Estimates, from a fitted model

Table. ML-estimated total thermal conductivity [W/(cm K)].
Gd2.86Sc1.14S6: 0.0130
ScIrSb: 0.094
Cu2HgFeTe4: 0.0174
Gd3WBr3: 0.0115
Yb2ZrCdSe6: 0.0103
IrI3: 0.0201
Nb5Pt4P4: 0.063
Cr2SO6: 0.073
CdBiTe2Cl: 0.0052
Ca0.73Sr0.27F2: 0.0412
TmVW2AgRh: 0.107
Ag0.4Mg0.6: 0.89
TbOSbSe2 (P4/nmm): 0.0158
SnPSe: 0.0189
CsRb2Pb2Cl7: 0.00400
Zn0.8Be0.2Se: 0.050
GaTi4O8: 0.0294
TbSbTe: 0.108
Cs2Ti3Sn3Pd3Au2: 0.0255
Al2InP3: 0.166
SrH2O2: 0.081
GeNi2: 0.220
CsBr0.2I0.8: 0.0080
SiSn3S8: 0.0193
Er2Zn2SiO7: 0.0259
Mo2PO4: 0.060
Ir0.78Ru0.22: 1.19
Pd2SiO4: 0.094
Zn3Sn2S2: 0.132
TlSiSe3: 0.0063
Ga3Si2Te6: 0.0153
PtI2: 0.0254